{"formula": "InS (2L)", "xc": "ML-r²SCAN+rVV10", "remark": "this method failed a lab check", "work of separation [J m⁻²]": 0.244}
{"formula": "bilayer Bi3Se4", "xc": "ML-r²SCAN+rVV10", "remark": "this method failed a lab check", "work of separation [J m⁻²]": 0.315}
{"formula": "Zn₃S₄ (2L)", "xc": "ML-r²SCAN+rVV10", "remark": "this method failed a lab check", "work of separation [J m⁻²]": 0.379}
{"formula": "SnCl₄ (2L)", "xc": "ML-r²SCAN+rVV10", "remark": "this method failed a lab check", "work of separation [J m⁻²]": 0.174}
{"formula": "Ti₂AgSe₄ (2L)", "xc": "ML-r²SCAN+rVV10", "remark": "this method failed a lab check", "work of separation [J m⁻²]": 0.375}
{"formula": "Fe(OH)₂ (2L)", "xc": "ML-r²SCAN+rVV10", "remark": "this method failed a lab check", "work of separation [J m⁻²]": 0.590}
{"formula": "bilayer SrSnF4", "xc": "ML-r²SCAN+rVV10", "remark": "this method failed a lab check", "work of separation [J m⁻²]": 0.334}
{"formula": "TaCrSe₄ (2L)", "xc": "ML-r²SCAN+rVV10", "remark": "this method failed a lab check", "work of separation [J m⁻²]": 0.333}
{"formula": "WCu₂Se₄ (2L)", "xc": "ML-r²SCAN+rVV10", "remark": "this method failed a lab check", "work of separation [J m⁻²]": 0.311}
{"formula": "bilayer MgFe2S4", "xc": "ML-r²SCAN+rVV10", "remark": "this method failed a lab check", "work of separation [J m⁻²]": 0.336}
{"formula": "bilayer MoSiTe3", "xc": "ML-r²SCAN+rVV10", "remark": "this method failed a lab check", "work of separation [J m⁻²]": 0.304}
{"formula": "Ta₂CuS₄ (2L)", "xc": "ML-r²SCAN+rVV10", "remark": "this method failed a lab check", "work of separation [J m⁻²]": 0.400}
{"formula": "ThTe₂Br₂ (2L)", "xc": "ML-r²SCAN+rVV10", "remark": "this method failed a lab check", "work of separation [J m⁻²]": 0.229}
{"formula": "Ga₂Te₅ (2L)", "xc": "ML-r²SCAN+rVV10", "remark": "this method failed a lab check", "work of separation [J m⁻²]": 0.280}
{"formula": "2L-P (group 64)", "xc": "ML-r²SCAN+rVV10", "remark": "this method failed a lab check", "work of separation [J m⁻²]": 0.374}
{"formula": "bilayer Li2Pd(OH)6", "xc": "ML-r²SCAN+rVV10", "remark": "this method failed a lab check", "work of separation [J m⁻²]": 0.684}
{"formula": "TaMn₂Te₃ (2L)", "xc": "ML-r²SCAN+rVV10", "remark": "this method failed a lab check", "work of separation [J m⁻²]": 0.333}
{"formula": "MnPS₄ (2L)", "xc": "ML-r²SCAN+rVV10", "remark": "this method failed a lab check", "work of separation [J m⁻²]": 0.256}
{"formula": "V₂CS₂ (2L)", "xc": "ML-r²SCAN+rVV10", "remark": "this method failed a lab check", "work of separation [J m⁻²]": 0.401}
{"formula": "ZrTe (2L)", "xc": "ML-r²SCAN+rVV10", "remark": "this method failed a lab check", "work of separation [J m⁻²]": 0.493}
{"formula": "FePS₃ (2L)", "xc": "ML-r²SCAN+rVV10", "remark": "this method failed a lab check", "work of separation [J m⁻²]": 0.269}
{"formula": "Nb₂KS₄ (2L)", "xc": "ML-r²SCAN+rVV10", "remark": "this method failed a lab check", "work of separation [J m⁻²]": 0.355}
{"formula": "bilayer Bi2Te2S", "xc": "ML-r²SCAN+rVV10", "remark": "this method failed a lab check", "work of separation [J m⁻²]": 0.289}
{"formula": "TcO₃F (2L)", "xc": "ML-r²SCAN+rVV10", "remark": "this method failed a lab check", "work of separation [J m⁻²]": 0.277}